an ML model of the study of a defect (r2SCAN, against HSE06's band edges) gives barium substituting for yttrium in CaY₂O₄ (Pnma, orthorhombic) (remark: further charges may be stable) a ΔEf of the defect at midgap under optimal growth conditions for its formation of 0.88 eV.

ML-r2SCAN with HSE06 band edges gives Sr on Cr's site in SrCr2O4 (Pnma) (in the growth that favours it most) (remark: further charges may be stable) a defect formation energy with EF halfway between the VBM and CBM of 2.93 eV.

ML-r2SCAN with HSE06 band edges predicts that Li on Sr's site in Sr4Nb2O9 (P63/m) (in the growth that favours it most) (remark: further charges may be stable) has a defect formation energy with EF halfway between the VBM and CBM of 0.51 eV.

ML-r2SCAN with HSE06 band edges gives C on Ga's site in Ga2O3 (R-3c) (in the growth that favours it most) (remark: further charges may be stable) a defect formation energy with EF halfway between the VBM and CBM of 2.20 eV.

an ML model of the study of a defect (r2SCAN, against HSE06's band edges) predicts that the oxygen self-interstitial in N₃GaO₆ (R-3, rhombohedral) (remark: further charges may be stable) has a ΔEf of the defect at midgap under optimal growth conditions for its formation of 2.68 eV.

ML-r2SCAN with HSE06 band edges predicts that the hydrogen interstitial in tungsten trioxide (Pbcn, orthorhombic) (growth conditions giving the lowest defect formation energy) (remark: further charges may be stable) has a defect formation energy with EF halfway between the VBM and CBM of -1.04 eV.

ML-r2SCAN+rVV10 with HSE06 band edges predicts that carbon substituting for antimony in Ba₂ZnSb₂ (Ibam, orthorhombic) (growth conditions giving the lowest defect formation energy) (remark: further charges may be stable) has a defect formation energy with EF halfway between the VBM and CBM of 3.67 eV.

an ML model of the study of a defect (r2SCAN+rVV10, against HSE06's band edges, with one trapped carrier's self-interaction removed) gives antimony substituting for germanium in BeGeSe₂ (P-4m2, tetragonal) (remark: further charges may be stable) a ΔEf of the defect at midgap under optimal growth conditions for its formation of 0.93 eV.

an ML model of the study of a defect (r2SCAN, against HSE06's band edges) predicts that the titanium interstitial in Ba₃Y₂O₆ (I4/mmm, tetragonal) (remark: further charges may be stable) has a ΔEf of the defect at midgap under optimal growth conditions for its formation of -1.45 eV.

ML-r2SCAN with HSE06 band edges gives the oxygen self-interstitial in NiSnOS (P-1, triclinic) (growth conditions giving the lowest defect formation energy) (remark: further charges may be stable) a defect formation energy with EF halfway between the VBM and CBM of 1.23 eV.

ML-r2SCAN with HSE06 band edges predicts that magnesium on the calcium site in CaMg₂Se₃ (P-3m1, trigonal) (growth conditions giving the lowest defect formation energy) (remark: further charges may be stable) has a defect formation energy with EF halfway between the VBM and CBM of -0.03 eV.

an ML model of the study of a defect (r2SCAN, against HSE06's band edges) gives indium substituting for beryllium in Be₃WN₄ (Pmn2₁, orthorhombic) (remark: further charges may be stable) a ΔEf of the defect at midgap under optimal growth conditions for its formation of 1.45 eV.

ML-r2SCAN+rVV10 with HSE06 band edges gives nitrogen substituting for sulfur in BaNd₂FeS₅ (P2₁, monoclinic) (growth conditions giving the lowest defect formation energy) (remark: further charges may be stable) a defect formation energy with EF halfway between the VBM and CBM of 2.22 eV.

ML-r2SCAN with HSE06 band edges predicts that an oxygen vacancy in π-ytterbium borate (growth conditions giving the lowest defect formation energy) (remark: further charges may be stable) has a defect formation energy with EF halfway between the VBM and CBM of 0.54 eV.

ML-r2SCAN with HSE06 band edges gives barium substituting for cesium in Cs₂Bi₂(SeO₃)₃F₂ (Cm, monoclinic) (growth conditions giving the lowest defect formation energy) (remark: further charges may be stable) a defect formation energy with EF halfway between the VBM and CBM of 0.58 eV.

an ML model of the study of a defect (r2SCAN+rVV10, against HSE06's band edges) predicts that the hydrogen interstitial in CdZnSi₂As₄ (I-4, tetragonal) (remark: further charges may be stable) has a ΔEf of the defect at midgap under optimal growth conditions for its formation of 1.78 eV.

ML-r2SCAN+rVV10 with HSE06 band edges gives Ga vacancy in ZnGa2S4 (P-1) (in the growth that favours it most) (remark: further charges may be stable) a defect formation energy with EF halfway between the VBM and CBM of 2.04 eV.

ML-r2SCAN with HSE06 band edges predicts that vanadium substituting for tellurium in YCuTeS (P2₁/c, monoclinic) (growth conditions giving the lowest defect formation energy) (remark: further charges may be stable) has a defect formation energy with EF halfway between the VBM and CBM of 2.66 eV.

an ML model of the study of a defect (r2SCAN, against HSE06's band edges, with one trapped carrier's self-interaction removed) gives Ru on Be's site in MgBe4Ga2Si2N8 (P2/c) (remark: further charges may be stable) a ΔEf of the defect at midgap under optimal growth conditions for its formation of 3.76 eV.

ML-r2SCAN with HSE06 band edges predicts that a sulfur vacancy in Ra₃SeS₂ (Immm, orthorhombic) (growth conditions giving the lowest defect formation energy) (remark: further charges may be stable) has a defect formation energy with EF halfway between the VBM and CBM of -1.00 eV.

ML-r2SCAN+rVV10 with HSE06 band edges gives fluorine substituting for sulfur in tin disulfide (R-3m, rhombohedral) (growth conditions giving the lowest defect formation energy) (remark: further charges may be stable) a defect formation energy with EF halfway between the VBM and CBM of 0.20 eV.

ML-r2SCAN with HSE06 band edges gives the hydrogen interstitial in β-LiAsSe₂ (growth conditions giving the lowest defect formation energy) (remark: further charges may be stable) a defect formation energy with EF halfway between the VBM and CBM of 1.05 eV.

ML-r2SCAN with HSE06 band edges predicts that As on Te's site in Cu2MgSiTeSe3 (Cm) (in the growth that favours it most) (remark: further charges may be stable) has a defect formation energy with EF halfway between the VBM and CBM of 0.57 eV.

ML-r2SCAN with HSE06 band edges predicts that selenium substituting for phosphorus in BaP₁₀ (Cmc2₁, orthorhombic) (growth conditions giving the lowest defect formation energy) (remark: further charges may be stable) has a defect formation energy with EF halfway between the VBM and CBM of 0.98 eV.